NiSi2(110)/CaHCl(001) stack
functional: ML-r2SCAN+rVV10 with HSE06 band edges
remark: this method failed a lab check
Schottky barrier Φ_p: 2.7 eV

Cmcm SrSn(010) on Fm-3m MgS(100)
functional: ML-r2SCAN+rVV10 with HSE06 band edges
remark: this method failed a lab check
Schottky barrier Φ_p: 3.5 eV

RuO2(100)/6H SiC(10-10) stack
functional: ML-r2SCAN+rVV10 with HSE06 band edges
remark: this method failed a lab check
Schottky barrier Φ_p: 1.1 eV

HoHg(100)/cubic La2O3(110) stack
functional: ML-r2SCAN+rVV10 with HSE06 band edges
remark: this method failed a lab check; 4f levels left out
Schottky barrier Φ_p: 4.4 eV

Ag(111)/BaGeO3(001) stack
functional: ML-r2SCAN+rVV10 with HSE06 band edges
remark: this method failed a lab check
Schottky barrier Φ_p: 3.7 eV

TiGe2(010)/hexagonal GaN(11-20) stack
functional: ML-r2SCAN+rVV10 with HSE06 band edges
remark: this method failed a lab check
Schottky barrier Φ_p: 2.3 eV

Tc(10-10)/YInO3(11-20) stack
functional: ML-r2SCAN+rVV10 with HSE06 band edges
remark: this method failed a lab check
Schottky barrier Φ_p: 3.4 eV

TaAs2(100)/ThCl4(100) stack
functional: ML-r2SCAN+rVV10 with HSE06 band edges
remark: this method failed a lab check
Schottky barrier Φ_p: 3.5 eV

Cr(110)/Cs2PbCl6(111) stack
functional: ML-r2SCAN+rVV10 with HSE06 band edges
remark: this method failed a lab check
Schottky barrier Φ_p: 2.6 eV

δ-NbN(100)/hexagonal MoS2(0001) stack
functional: ML-r2SCAN+rVV10 with HSE06 band edges
remark: this method failed a lab check
Schottky barrier Φ_p: 1.1 eV

TiW(100) [bcc (100)]/MnF2(100) stack
functional: ML-r2SCAN+rVV10 with HSE06 band edges
remark: this method failed a lab check
Schottky barrier Φ_p: 2.8 eV

Fm-3m Al(111) on P-43m Cu3VSe4(100)
functional: ML-r2SCAN+rVV10 with HSE06 band edges
remark: this method failed a lab check
Schottky barrier Φ_p: 1.2 eV

P4/nmm CuMnAs(100) on Fd-3m CoAl2O4(100)
functional: ML-r2SCAN+rVV10 with HSE06 band edges
remark: this method failed a lab check
Schottky barrier Φ_p: 2.4 eV

NiAl(110)/K2HgO2(001) stack, lattice match 2
functional: ML-r2SCAN+rVV10 with HSE06 band edges
remark: this method failed a lab check
Schottky barrier Φ_p: 0.6 eV

Ti5Te4(110)/SnO2(101) stack
functional: ML-r2SCAN+rVV10 with HSE06 band edges
remark: this method failed a lab check
Schottky barrier Φ_p: 3.2 eV

YCo5(0001)/tetragonal BaTiO3(100) stack
functional: ML-r2SCAN+rVV10 with HSE06 band edges
remark: this method failed a lab check
Schottky barrier Φ_p: 3.1 eV